Predictions of a model fitted to DFT for real and hypothetical materials (not simulated directly).

| Compound | Symmetry | Case | Functional | γ_surf [J/m^2] |
|---|---|---|---|---|
| Mn3B | I-4 | (110) surface | ML-r2SCAN | 2.16 |
| (031) Na4MnO3 surface | Imm2, #44 | - | ML-r²SCAN+rVV10 | 0.64 |
| (10-12) Co3RhBi4 surface | P-3m1, #164 | - | ML-r²SCAN+rVV10 | 0.90 |
| KMoO3 | Pm-3m | (110) surface | ML-r2SCAN | 1.20 |